formula  symmetry  case  functional  remark  result
a-Nb0.46Ti0.35Bi0.19O2.135  -  -  ML-r2SCAN+rVV10  a learned potential made the glass  elastic modulus (E) 81 GPa
Y2Zr2Cu2O  I4/mmm, tetragonal  -  ML-r²SCAN  -  shear modulus μ 47.2 GPa
a-Ge33S11Sb11Te45  -  -  ML-r2SCAN+D3  a learned potential made the glass  per-atom formation energy -0.01 eV per atom
2L-YBr3  -  -  ML-r2SCAN+rVV10  this method failed a lab check  W_sep 0.160 J m⁻²
AlN(000-1)–VZn3 interface  -  -  ML-r²SCAN  -  specific interface energy γi 1.83 J m⁻²
BCBF (BaCa(BO3)F)  P-6, hexagonal  V_O center, in the growth regime where the defect forms most readily  ML-r2SCAN with HSE06 band edges  further charges may be stable  formation energy with the Fermi level at midgap 1.03 eV
KNp2Te2RhS2  Amm2, orthorhombic  -  ML-r²SCAN  -  formation enthalpy -1.45 eV per atom
Ga0.1875In0.8125P/Al0.9375Ga0.0625P0.625Sb0.375 heterostructure, pseudomorphic on GaAs(110)  -  -  ML-HSE06 + SOC  this method failed a lab check  band offset VBM(first layer) − VBM(second layer) -0.28 eV